Surrogate-model predictions

surrogate HSE06 hybrid DFT run on monoclinic hafnium dioxide in P2₁/c, No. 14, complex formed by Hf-site B and interstitial F (remark: shallow levels aren't counted) finished: (-3/-4) transition level above the valence band = 5.61 eV